These calculated values have been blurred a little, so none is exact

With approximate HSE, we obtain for the Cl<sub>O</sub>–O<sub>i</sub> complex in monoclinic ZrO<sub>2</sub> (remark: Cl_O–O_i(+3) has rearranged away from the named sites) a (3+/1+) CTL above the VBM of 1.6 eV.